Values estimated by a neural network for real and hypothetical materials (not calculations):

ML-r²SCAN+U predicts that FeVO$_4$ (iron(III) vanadate) in I4$_1$md (at 300 K) has a k$_L$ (no isotope scattering) of 4.0 W/mK. ML-r²SCAN with hybrid band edges predicts that a-Ti$_{0.7}$La$_{0.3}$O$_{1.85}$ on single-layer WSe$_2$ (remark: a learned potential made the glass; this method failed a lab check) has an electron tunneling barrier of 0.79 eV. ML-r²SCAN+rVV10 predicts that C$_{20}$H$_{24}$V$_2$O$_{10}$ in P-1 has an estimated bandgap of 1.72 eV. ML-r²SCAN gives La$_2$Ge$_2$BiPRu$_4$ in Pm a modulus of rigidity (G) of 57 GPa. ML-HSE06 predicts that Mg2Ca2Sb2O in I4/mmm has an optical permittivity ε$_{opt}$ of 8.5. ML-HSEsol predicts that Zn$_3$MgSe$_4$ in P-43m has a static dielectric constant ε$_0$ of 8.4. an ML model of a learned potential gives amorphous AlSiSrO$_x$N$_y$ (Al:Si:Sr = 37:33:30, O:N = 63:37) a mass density (ρ) of 3.44 g/cm^3. ML-r²SCAN+rVV10 predicts that Ce (111) on top of MgTiO$_3$ (10−14) (remark: this method failed a lab check) has a work of separation W$_{sep}$ of 1.76 J/m². ML-HSE06 with spin–orbit coupling predicts that MgSe0.1875Te0.8125/Hg0.625Cd0.375Te on Zn0.5Cd0.5Te(110) (remark: this method failed a lab check) has a VBO (MgSe$_{0.1875}$Te$_{0.8125}$ relative to Hg$_{0.625}$Cd$_{0.375}$Te) of -1.20 eV. ML-HSE06 predicts that YMgCuSe$_3$ in P2$_1$/m has an estimated bandgap of 1.50 eV. ML-r²SCAN predicts that a single vanadium impurity atom in Ta (tantalum metal) in Im-3m has a solution energy E$_{sol}$ (elemental solute reference) of 0.31 eV. ML-r²SCAN+rVV10 with HSE06 band edges predicts that In on Ge's site in GeSe2 in Fdd2 (remark: further charges may be stable) has an ε(1+/0) − E$_v$ of 0.43 eV. ML-r²SCAN+rVV10 with HSE06 band edges gives I4/mcm Ba3SiO5(110) on I4/m CsAgO(110) a VBO (Ba$_3$SiO$_5$ relative to CsAgO) of 0.32 eV. ML-r²SCAN+rVV10 gives C22F24Br4O10 in P-1 an estimated bandgap of 3.08 eV. ML-r²SCAN predicts that a single ruthenium impurity atom in W (wolfram) has a solution energy E$_{sol}$ (elemental solute reference) of 0.86 eV. ML-HSE06 with spin–orbit coupling predicts that the interface of In$_x$Al$_{1-x}$As (x = 0.8125) with GaAs$_{1-x}$P$_x$ (x = 0.125), (001) orientation, at the in-plane lattice constant of In$_{0.875}$Al$_{0.125}$As (remark: this method failed a lab check) has a CBO (GaAs$_{0.875}$P$_{0.125}$ relative to In$_{0.8125}$Al$_{0.1875}$As) of 0.06 eV. ML-r²SCAN gives a single Hg ↔ Sn site swap in SnHgY in P6$_3$mc (charge: 0) a swap energy ΔE$_{swap}$ for two nearby atoms of 0.60 eV. ML-r²SCAN+rVV10 gives BaSr3Cu5Bi3S11 in P2 a modulus of rigidity (G) of 25.1 GPa. an ML model of a dielectric-dependent hybrid with spin–orbit coupling gives the interface of β-AlGaO$_3$ with β-Al$_{1.5}$In$_{0.25}$Ga$_{0.25}$O$_3$, (−201) orientation, at the in-plane lattice constant of β-Al$_{1.25}$In$_{0.25}$Ga$_{0.5}$O$_3$ (remark: this method failed a lab check) a CBO (β-Al$_{1.5}$In$_{0.25}$Ga$_{0.25}$O$_3$ relative to β-AlGaO$_3$) of 0.17 eV. ML-r²SCAN predicts that MgCu$_2$GeSe$_3$S in Cm has an ion-clamped dielectric constant (r²SCAN) of 8.9. ML-r²SCAN predicts that Sr2Pt3 in P-4m2 has a ρ(300 K) of 24.4 μΩ-cm. ML-r²SCAN+rVV10 gives Au$_4$Pt$_3$La$_3$ in I-43d a bulk modulus B$_0$ of 114 GPa. ML-HSE06 gives Nd2CuGeO6(11-20) in R3m, No. 160 (from the bulk band edges) (remark: 4f levels left out) a VBM depth below vacuum of 6.76 eV. ML-r²SCAN gives the (101) facet of CoPSn in Pnma a surface energy per unit area of 0.68 J/m². ML-HSE06 gives Os$_2$AgNa$_2$RbCl$_{12}$ in P2$_1$/c an optical permittivity ε$_{opt}$ of 3.60. ML-r²SCAN gives Mo$_3$BaGe$_2$ in P6$_3$/mmc a plasma frequency of 3.69 eV. ML-HSE06 with spin–orbit coupling predicts that the interface of GaAs with Zn$_x$Mg$_{1-x}$Se (x = 0.6875), (001) orientation, at the in-plane lattice constant of GaAs (remark: this method failed a lab check) has a CBO (Zn$_{0.6875}$Mg$_{0.3125}$Se relative to GaAs) of 0.14 eV. ML-r²SCAN+rVV10 with HSE06 band edges gives Sb (0001) on top of YVO$_4$ (110) an electron Schottky barrier of 0.42 eV. ML-r²SCAN gives AlAuTa$_2$ in Pmmm an estimated bandgap of 0.00 eV. ML-HSE06 predicts that PbGaF$_5$ in P2 has an estimated bandgap of 6.24 eV. ML-r²SCAN gives crystalline Hf$_3$PtC$_4$ deposited on a-ZrO$_2$ (remark: a learned potential made the glass; this method failed a lab check) an eWF of 4.27 eV. ML-r²SCAN+rVV10 gives Cd$_2$GeSiAs$_4$ in I-4 a CBM effective mass of 0.063 m0.